Learned estimates of DFT results (not calculations).

ML-r2SCAN run on Sc6Al2Si6Ni9 in P21/m finished: ρλ figure of merit along the worst transport axis = 51 ×10⁻¹⁶ Ω m²
ML-r2SCAN run on La₆Sc₅AlCu₄Au in C2/m finished: ρλ figure of merit along the worst transport axis = 38 ×10⁻¹⁶ Ω m²
ML-r2SCAN run on Au-Zn-Sn compound Au₂Zn₃Sn₂ in P6₃/mmc finished: ρλ figure of merit along the worst transport axis = 17 ×10⁻¹⁶ Ω m²
ML-r2SCAN run on Sc-Al-Zn-Pt compound ScAlZn₁₀Pt₃ in P4/nmm finished: ρλ figure of merit along the worst transport axis = 20 ×10⁻¹⁶ Ω m²
ML-r2SCAN run on V-Fe-Pt compound V₈Fe₂Pt₅ in Cm finished: ρλ figure of merit along the worst transport axis = 33 ×10⁻¹⁶ Ω m²
ML-r2SCAN run on Hf₂PtSi (hafnium platinum silicide) in P2₁/m finished: ρλ figure of merit along the worst transport axis = 23 ×10⁻¹⁶ Ω m²
ML-r2SCAN run on Sr₈PtAg₂Te (strontium platinum silver telluride) in P2/m finished: ρλ figure of merit along the worst transport axis = 60 ×10⁻¹⁶ Ω m²
ML-r2SCAN run on AlRu₂Ga₂B (aluminum ruthenium gallium boride) in P4/mmm finished: ρλ figure of merit along the worst transport axis = 29 ×10⁻¹⁶ Ω m²
ML-r2SCAN+rVV10 run on AgSiTe4 in P21/m finished: ρλ figure of merit along the worst transport axis = 107 ×10⁻¹⁶ Ω m²
ML-r2SCAN run on Y₃Zr₆Co₂Ge₈Bi₆Rh₁₆ in P4/mmm finished: ρλ figure of merit along the worst transport axis = 94 ×10⁻¹⁶ Ω m²
ML-r2SCAN run on BaRhHg2 in Cmcm finished: ρλ figure of merit along the worst transport axis = 33 ×10⁻¹⁶ Ω m²
ML-r2SCAN run on HfRuRh4Zn2 in P4/mmm finished: ρλ figure of merit along the worst transport axis = 39 ×10⁻¹⁶ Ω m²
ML-r2SCAN run on Ca₂Ta₁₀GaGe₅ (calcium tantalum gallium germanide) in Imm2 finished: ρλ figure of merit along the worst transport axis = 46 ×10⁻¹⁶ Ω m²
ML-r2SCAN run on Y4Cd3GaFe4 in C2/c finished: ρλ figure of merit along the worst transport axis = 40 ×10⁻¹⁶ Ω m²
ML-r2SCAN run on Y-Pt-Zn compound YPtZn₃ in Cmcm finished: ρλ figure of merit along the worst transport axis = 17 ×10⁻¹⁶ Ω m²
ML-r2SCAN run on Ca₂GaSb₃Pd₁₀ in Immm finished: ρλ figure of merit along the worst transport axis = 33 ×10⁻¹⁶ Ω m²
ML-r2SCAN run on Pr3Pd4Ge4 in Immm finished: ρλ figure of merit along the worst transport axis = 24 ×10⁻¹⁶ Ω m²
ML-r2SCAN run on Pt-Ga-In compound Pt₃Ga₄In₇ in C2/m finished: ρλ figure of merit along the worst transport axis = 23 ×10⁻¹⁶ Ω m²
ML-r2SCAN run on Ag-Zr-Al compound AgZr₃Al in Cmcm finished: ρλ figure of merit along the worst transport axis = 35 ×10⁻¹⁶ Ω m²
ML-r2SCAN run on Gd4Sc4As6SeS in R3m finished: ρλ figure of merit along the worst transport axis = 52 ×10⁻¹⁶ Ω m²
ML-r2SCAN run on YMn4Ge6 in I-42m finished: ρλ figure of merit along the worst transport axis = 68 ×10⁻¹⁶ Ω m²
ML-r2SCAN+rVV10 run on LaC9 in P6/mmm finished: ρλ figure of merit along the worst transport axis = 40 ×10⁻¹⁶ Ω m²
ML-r2SCAN run on ScSiSe in P4/nmm finished: ρλ figure of merit along the worst transport axis = 89 ×10⁻¹⁶ Ω m²
ML-r2SCAN run on Ga-Pd-Ir compound GaPd₄Ir₂ in C2/m finished: ρλ figure of merit along the worst transport axis = 16 ×10⁻¹⁶ Ω m²
ML-r2SCAN run on Ca5La5Ga4Ge10 in P312 finished: ρλ figure of merit along the worst transport axis = 90 ×10⁻¹⁶ Ω m²
ML-r2SCAN+rVV10 run on Sr₂SbAsSe₅ in Cmc2₁ finished: ρλ figure of merit along the worst transport axis = 501 ×10⁻¹⁶ Ω m²
ML-r2SCAN run on Ba₂SnMo₂N₄ (barium tin molybdenum nitride) in P2₁ finished: ρλ figure of merit along the worst transport axis = 198 ×10⁻¹⁶ Ω m²
ML-r2SCAN run on Ti2AuAl2 in P4/mbm finished: ρλ figure of merit along the worst transport axis = 55 ×10⁻¹⁶ Ω m²
ML-r2SCAN run on Zr₈TaGa₃CoNi₃ in Fmmm finished: ρλ figure of merit along the worst transport axis = 33 ×10⁻¹⁶ Ω m²
ML-r2SCAN run on Sr-Ta-Mn-Pd compound Sr₃Ta₃Mn₄Pd₄ in Immm finished: ρλ figure of merit along the worst transport axis = 77 ×10⁻¹⁶ Ω m²
ML-r2SCAN run on Cu-Pd-In compound CuPd₅In₄ in P4/mmm finished: ρλ figure of merit along the worst transport axis = 14 ×10⁻¹⁶ Ω m²
ML-r2SCAN run on LaPd₂AsSn in P4₁22 finished: ρλ figure of merit along the worst transport axis = 30 ×10⁻¹⁶ Ω m²